crystal	space group	case	method	activation energy for migration [eV]
K3Tm(PO4)2	P21/m	P migration by the vacancy mechanism, charge: 1, path: the easiest	ML-HSE06 on a learned potential's paths	2.00
NbGaB	Cmcm, no. 63	boron hopping between interstitial positions, path: the easiest	ML-r²SCAN on a learned potential's paths	1.17
zinc silicon diphosphide	I-42d, no. 122	zinc hopping between interstitial positions, ion charge: 2, path: the easiest	ML-HSE06 on a learned potential's paths	0.36
SrMn3O4	C2/c, no. 15	manganese vacancy diffusion, ion charge: 2, path: the easiest	ML-HSE06 on a learned potential's paths	0.94
Ni3Se4	P63/m	Se migration by the interstitial mechanism, path: the easiest	ML-r²SCAN on a learned potential's paths	0.41
Ir2Zn5	R-3m	Zn migration by the vacancy mechanism, path: the easiest	ML-r²SCAN on a learned potential's paths	0.53
Bi4GeSe4	P-3m1, no. 164	selenium vacancy diffusion, path: the easiest	ML-r²SCAN+rVV10 on a learned potential's paths	1.26
VPt8	I4/mmm, no. 139	platinum vacancy diffusion, path: the easiest	ML-r²SCAN on a learned potential's paths	1.44
K2TaPN4	I-4, no. 82	tantalum hopping between interstitial positions, ion charge: 3, path: the easiest	ML-HSE06 on a learned potential's paths	1.56
La(HF)(IrF4)2F	P2_1/m, no. 11	hydrogen vacancy diffusion, ion charge: 1, path: the easiest	ML-r²SCAN on a learned potential's paths	1.26
Ba2Sr2Bi2O	I4/mmm	Ba migration by the interstitial mechanism, charge: 2, path: the easiest	ML-r²SCAN+rVV10 on a learned potential's paths	0.91
ZrZn2Ge2	P-3m1	Ge migration by the vacancy mechanism, path: the easiest	ML-r²SCAN+rVV10 on a learned potential's paths	0.83
Ca2MnTe4	I41/acd	Ca migration by the interstitial mechanism, charge: 2, path: the easiest	ML-HSE06 on a learned potential's paths	0.37
boron trisulfide	Fddd, no. 70	boron vacancy diffusion, ion charge: 3, path: the easiest	ML-HSE06 on a learned potential's paths	1.15
Ca5Th2As6	Pbam, no. 55	arsenic hopping between interstitial positions, path: the easiest	ML-HSE06 on a learned potential's paths	0.85
BaBiBS4	P-1, no. 2	sulfur vacancy diffusion, ion charge: -2, path: the easiest	ML-r²SCAN+rVV10 on a learned potential's paths	0.65